Surrogate-model predictions

Task: estimate the ML-r²SCAN+rVV10 result for Ni(111) on a TaB(111) substrate (remark: this method has passed no lab check, and failed one on pairs that react).
Answer: work of separation 4.72 J/m²

Q: What does ML-r²SCAN+rVV10 give for the Pd3B(001) [Pnma]/Cu3TaS4(110) [P-43m] interface (remark: this method failed a lab check: work of separation)?
A: The work of separation is 1.37 J/m².

Q: What does ML-r²SCAN+rVV10 give for the Nb2Se3(10-1) [P21/m]/PrMg(100) [Pm-3m] interface?
A: The work of separation is 1.79 J/m².

Q: What does ML-r²SCAN+rVV10 give for Fdd2 Sr3P4(100) on R-3m CdCN2(01-12)?
A: The work of separation is 0.74 J/m².

Q: What does ML-r²SCAN+rVV10 give for the Bi(01-12) [R-3m]/PrMg2(110) [Fd-3m] interface?
A: The work of separation is 1.72 J/m².

Q: What does ML-r²SCAN+rVV10 give for the Nb3Al2C(100) [P4132]/Bi2Ru2O7(100) [Fd-3m] interface?
A: The work of separation is 4.81 J/m².

Q: What does ML-r²SCAN+rVV10 give for the Al(100) [Fm-3m]/Y2Ti2O7(100) [Fd-3m] interface (remark: this method failed a lab check: work of separation)?
A: The work of separation is 1.35 J/m².

Task: estimate the ML-r²SCAN+rVV10 result for Fm-3m Al(100) on I41md NbP(101).
Answer: work of separation 2.65 J/m²